Rough figures, taken from calculations and perturbed at random.

If you need the p-type SBH for ZrTe2(0001) (P-3m1) deposited on BaTiO3(100) (P4mm) (remark: this method failed a lab check: a barrier's change between two metals on one substrate), approximate r2SCAN+rVV10 with HSE06 band edges gives about 0.71 eV.
If you need the p-type SBH for the ZnO(000-1)–TaPd3 interface (remark: this method failed its lab check), approximate r2SCAN with HSE06 band edges gives 2.38 eV.
What does approximate r2SCAN with HSE06 band edges give for the p-type SBH of the Si(111)–Cr3Si interface, with segregated Se (remark: this method failed its lab check)? -0.01 eV.
We consider Ag(100) (Fm-3m) deposited on TaON(11-1) (P21/c) (remark: this method failed a lab check: a barrier's change between two metals on one substrate), for which the approximate r2SCAN+rVV10 with HSE06 band edges p-type SBH is 2.8 eV.
The approximate r2SCAN+rVV10 with HSE06 band edges data give the p-type SBH for Pm-3m YZn(110) on Fm-3m PbTe(100) (remark: this method failed a lab check: a barrier's change between two metals on one substrate) as about 0.76 eV.
The p-type SBH for Nb3Au2 on AlN(10-10) (remark: this method failed its lab check), according to approximate r2SCAN with HSE06 band edges, is about 2.94 eV.
Using approximate r2SCAN with HSE06 band edges, we find that the p-type SBH for the InAlAs2(110)–Mo3Si interface (remark: this method failed a lab check: a barrier's change between two contacts on one III–V crystal; this method failed a lab check: a barrier's change between two nitrides or other such compounds on Si or Ge) is about 1.1 eV.
